Surrogate-model predictions

{"formula": "Rh(111) on HfSi(210) (FeB structure)", "xc": "ML-predicted r2SCAN+rVV10", "remark": "this method has passed no lab check, and failed one on pairs that react", "interfacial cleavage energy [J m⁻²]": 4.6}